Output of a DFT surrogate for materials that may not exist (not calculations):

crystal  space group  system  method  remark  result
lithiotantite (LiTa3O8)  -  W on the Ta site (W_Ta)  an ML model of the study of a defect (r²SCAN, against HSE06's band edges)  further charges may be stable  energy of formation of the defect with the Fermi energy at the gap centre, in the growth limit that favours it -0.58 eV
NaGeSi2As3  C2/m  C on the As site (C_As)  an ML model of the study of a defect (r²SCAN+rVV10, against HSE06's band edges, with one trapped carrier's self-interaction removed)  further charges may be stable  energy of formation of the defect with the Fermi energy at the gap centre, in the growth limit that favours it 2.08 eV
hexaboron monoxide  R-3m  F on the O site (F_O), in the growth environment that most promotes this defect  ML-r²SCAN with HSE06 band edges  further charges may be stable  formation energy (EF = Eg/2) 1.86 eV
LaAl4Ag5Hg2Te8S4  P1  P on the Te site (P_Te), in the growth environment that most promotes this defect  ML-r²SCAN+rVV10 with HSE06 band edges  further charges may be stable  formation energy (EF = Eg/2) 0.79 eV
Ba2ZrO4 (barium zirconium oxide)  I4/mmm  interstitial H (H_i)  an ML model of the study of a defect (r²SCAN, against HSE06's band edges)  further charges may be stable  energy of formation of the defect with the Fermi energy at the gap centre, in the growth limit that favours it 0.65 eV
Ge3Ir2S3  R-3  Al on the S site (Al_S), in the growth environment that most promotes this defect  ML-r²SCAN with HSE06 band edges  further charges may be stable  formation energy (EF = Eg/2) 1.79 eV
Al2Te5  C2/m  B on Te's site, in the growth that favours it most  ML-r²SCAN+rVV10 with HSE06 band edges  further charges may be stable  formation energy (EF = Eg/2) 2.20 eV
Mg2SSe  R3m  S vacancy (V_S), in the growth environment that most promotes this defect  ML-r²SCAN+rVV10 with HSE06 band edges  further charges may be stable  formation energy (EF = Eg/2) 1.23 eV
NaCd2InSe4 (sodium cadmium indium selenide)  I-42m  Cd on the Na site (Cd_Na), in the growth environment that most promotes this defect  ML-r²SCAN+rVV10 with HSE06 band edges  further charges may be stable  formation energy (EF = Eg/2) -0.44 eV
SrF2  Pnma  interstitial F, in the growth that favours it most  ML-r²SCAN with HSE06 band edges  further charges may be stable  formation energy (EF = Eg/2) -0.32 eV
Al4Sb3As  P-43m  interstitial Zn (Zn_i)  an ML model of the study of a defect (r²SCAN+rVV10, against HSE06's band edges)  further charges may be stable  energy of formation of the defect with the Fermi energy at the gap centre, in the growth limit that favours it 1.86 eV
tetragonal strontium magnesium molybdenum oxide  -  Li on the Mg site (Li_Mg), in the growth environment that most promotes this defect  ML-r²SCAN with HSE06 band edges  further charges may be stable  formation energy (EF = Eg/2) 0.33 eV